Throughout this document, values are a machine-learned model's estimates of what the named functional would produce, not calculations or measurements. Some random noise has been added.

We consider a single Au interstitial and an extra Mn atom between lattice sites in adjacent positions in the zinc-blende InP lattice, for which the estimated HSE06 binding energy (energy released when two neutral defects form a neutral pair) is 1.4 eV.
The estimated HSE06 functional places the cumulative binding energy for a vacant site bordered by one In and two Bi in substitutional positions in Ge (Fd-3m) (remark: all defects neutral) at 4.4 eV.
Estimated HSE06 neutral complex binding energy for θ-Al2O3 with an interstitial H atom sitting right next to substitutional W on the Al site: 1.7 eV.
The segregation energy (minimum dopant energy over interface sites minus its energy within the semiconductor) obtained with estimated r2SCAN for one B atom in place of a host Si atom at the interface that Si(001) forms with TiCu (remark: an idealized interface) is about -1.4 eV.
At the estimated HSE06 level, the binding energy (separated minus paired, all defects neutral) for a pair of adjacent defects in crystalline InGaZnO4, with Ga and Zn ordered in rows comprising a single Ca atom replacing Ga and substitutional B on the In site is about 1.2 eV.
The estimated HSE06 defect binding energy (pair and separate parts all uncharged, positive means bound) for vanadium at a site normally held by Ge as a nearest neighbour of vanadium occupying one Ge site in SiGe (F-43m) is 0.96 eV.
